monolayer SnSe2 on Sc(0001) / ML-r²SCAN+rVV10 with HSE06 band edges (remark: this method failed a lab check) / electron barrier: 0.4 eV
monolayer h-BN on Re(0001) / ML-r²SCAN+rVV10 with HSE06 band edges (remark: this method failed a lab check) / electron barrier: 2.2 eV